crystal; space group; theory; result
triclinic Ga2AlHf2P3HCl5; P1; ML-r2SCAN+rVV10 shifted to the HSE06 gap; birefringence Δn at long wavelengths 0.26
CrMnGe; Fddd; ML-r2SCAN; C11 169 GPa
orthorhombic AuRh2Al2LiO8; Aea2; ML-r2SCAN; integrated intensity of the strongest infrared absorption band 1979 km/mol
Ge4IN12Cl3; Fdd2; ML-r2SCAN; C13 12 GPa
cubic FeFr3H6; Fm-3m; ML-r2SCAN; Debye temperature TD 156 K
orthorhombic AlCo8Ti3; Pca21; ML-r2SCAN; cohesive energy with SOC 4.8 eV/atom
Mn2ReP5O2; C222; ML-r2SCAN; resistivity scaling figure of merit ρλ for the best axis 65 ×10⁻¹⁶ Ω m²
orthorhombic AuW2; Cmme; ML-r2SCAN; smallest principal plasma frequency 3.7 eV
tetragonal TiZr4N4; I4/m; ML-r2SCAN; lattice vibrational free energy at 50 K 61 meV atom⁻¹
rhombohedral NiFe3Sb2Nb6O24; R3; ML-r2SCAN+U; mn* parallel to the (001) plane 5 mₑ
monoclinic SnSe3; P21/m; ML-r2SCAN+rVV10 shifted to the HSE06 gap; threshold energy for direct absorption of 1 per micrometer 0.6 eV
rhombohedral AlCuRu2Sc4; R-3m; ML-r2SCAN; interband imaginary permittivity ε″ at 1.25 eV 17
monoclinic SnKH; P21/m; ML-r2SCAN+rVV10 and r2SCAN; electron Fröhlich coupling constant 0.5
orthorhombic Pd3Na2O4; Immm; ML-r2SCAN shifted to the HSE06 gap+SOC; α_dir(589 nm) 0 per μm
orthorhombic Ir5TiSr3; Immm; ML-r2SCAN; DOS(EF) 0.58 per eV per atom
triclinic Si8H24O4P2S; P-1; ML-r2SCAN+rVV10; energy spacing of the two uppermost valence bands 0.05 eV